Values estimated by a neural network for materials that may not exist (not simulated directly).

- SnAlZr (No. 129): ML-r2SCAN+rVV10 ΔEf -0.44 eV atom⁻¹
- Al₆Ni₄Ca (No. 187): ML-DFT (r2SCAN) free-carrier plasma frequency 4.81 eV
- Ca12Ti2P6CF4 (Cmc21): ML-DFT (r2SCAN) ΔEf -1.84 eV atom⁻¹
- WTeSe (No. 12), (20-3) face: ML-r2SCAN+rVV10 surface energy per unit area 0.25 J/m2
- CrMn₃Se₈ (No. 5): ML-DFT (r2SCAN) electrical resistivity at 300 K 102 μΩ·cm
- amorphous Ti86B12Mo2: ML-DFT (r2SCAN) (remark: a learned potential made the glass; the modulus is about 15% above a fully relaxed glass's) Young's modulus (Y) 104 GPa
- Cmcm YSi(010) on top of I4/mcm Mo₅Si₃(100): ML-r2SCAN+rVV10 (remark: this method failed a lab check) work of separation per unit area 2.91 J/m2
- I4/mmm Hf₃Te₂(001) contact on Pnma YCuS₂(100): ML-r2SCAN+rVV10 with HSE06 band edges (remark: this method failed a lab check) electron barrier height 0.93 eV